Values estimated by a neural network for possibly hypothetical materials (not simulated directly).

Crystal; Symmetry; Case; Theory; Result
Mo3AlN5; Pmm2; neutral N vacancy, N-rich conditions; ML-DFT-r2SCAN; formation energy 2.1 eV
Sc2SnTe; R3m; -; ML-r²SCAN+rVV10; incompressibility 66 GPa